# Properties predicted by machine learning for known or invented materials

formula	symmetry	functional	remark	result
Nd3YO6	P4mm	ML-DFT-r2SCAN	-	isotope-pure κph at T = 300 K, averaged over directions (BTE, r2SCAN) 7.8 W m-1 K-1
amorphous Ga₆₁Sb₂₁As₁₈ alloy	-	ML-r²SCAN+D3	a learned potential made the glass	estimated bandgap without tail states 1.43 eV
Sr₃CaTe₄	Cmmm	ML-r²SCAN+rVV10	-	incompressibility 38.1 GPa
NaTbS2	Ibam	ML-DFT-HSE06	-	ε_inf 4.79
bilayer MoGeS₃	-	ML-r²SCAN+rVV10	this method failed a lab check	work of separation W_sep 0.321 J m⁻²
GeS	P212121	ML-DFT-HSE06	-	ε(0) 15.7
DyMn2ZnSn2Rh	P-4m2	ML-DFT-r2SCAN	4f levels left out	estimated energy gap 0.00 eV
a-Ge₂In₂O₇–monolayer WSe₂ interface	-	ML-r²SCAN with hybrid band edges	a learned potential made the glass; this method failed a lab check	CBM of Ge₂In₂O₇ relative to WSe₂ -1.29 eV